CuScS2 [Pnma], F-for-S substitution, under the most favorable growth conditions for the defect by ML-r²SCAN with HSE06 band edges (remark: further charges may be stable) => E_form (E_F at midgap) 1.30 eV
CdKAgSiSe4 [I-4], antisite Ag on the Cd sublattice, under the most favorable growth conditions for the defect by ML-r²SCAN with HSE06 band edges (remark: further charges may be stable) => E_form (E_F at midgap) -0.19 eV
Bi2Ca4O [I4/mmm], H-for-O substitution by an ML model of the study of a defect (r²SCAN+rVV10, against HSE06's band edges) (remark: further charges may be stable) => ΔE_f of the defect at midgap under optimal growth conditions for its formation 0.52 eV
AlP [P63mc], interstitial H by an ML model of the study of a defect (r²SCAN+rVV10, against HSE06's band edges) (remark: further charges may be stable) => ΔE_f of the defect at midgap under optimal growth conditions for its formation 2.07 eV
ordered ZnTe0.8S0.2 [Imm2], O-for-S substitution, under the most favorable growth conditions for the defect by ML-r²SCAN+rVV10 with HSE06 band edges (remark: further charges may be stable) => E_form (E_F at midgap) 0.93 eV
Al2Sr3As4 [C2/c], C-for-As substitution, under the most favorable growth conditions for the defect by ML-r²SCAN+rVV10 with HSE06 band edges (remark: further charges may be stable) => E_form (E_F at midgap) 1.77 eV
lead molybdate [Pbcm], Fe-for-Mo substitution, under the most favorable growth conditions for the defect by ML-r²SCAN with HSE06 band edges (remark: further charges may be stable) => E_form (E_F at midgap) 1.99 eV
Zn2Al2Se5 [P21], As on Se's site by an ML model of the study of a defect (r²SCAN, against HSE06's band edges) (remark: further charges may be stable) => ΔE_f of the defect at midgap under optimal growth conditions for its formation 0.70 eV
ordered In1.5Ga0.5O3 [R-3], C interstitial defect by an ML model of the study of a defect (r²SCAN, against HSE06's band edges, with one trapped carrier's self-interaction removed) (remark: further charges may be stable) => ΔE_f of the defect at midgap under optimal growth conditions for its formation 0.54 eV
RhSb2 [P21/c], N on Sb's site, in the growth that favours it most by ML-r²SCAN with HSE06 band edges (remark: further charges may be stable) => E_form (E_F at midgap) 4.21 eV
wurtzite-derived WZn3N4, In-for-Zn substitution by an ML model of the study of a defect (r²SCAN, against HSE06's band edges) (remark: further charges may be stable) => ΔE_f of the defect at midgap under optimal growth conditions for its formation 0.60 eV
CdAg2SiOSe3 [Cm], O vacancy, under the most favorable growth conditions for the defect by ML-r²SCAN+rVV10 with HSE06 band edges (remark: further charges may be stable) => E_form (E_F at midgap) 1.32 eV